Crystal  Space group  Case  Method  Remark  Result
RbSbTeSe(0001) slab  R3m  from the bulk band edges  ML-HSE06  -  ionization potential 2.3 eV
La₂CoNiC  P4/mmm  -  ML-PBEsol  -  bulk resistivity at room temperature 31 μΩ·cm
Mg₂Cu contact to CdZnTe₂(001)  -  -  ML-r2SCAN with HSE06 band edges  this method failed a lab check  E_c − E_F at the interface 0.3 eV
Sc2GeS3  R32  -  ML-rev-vdW-DF2  -  predicted VBM–CBM gap 0.0 eV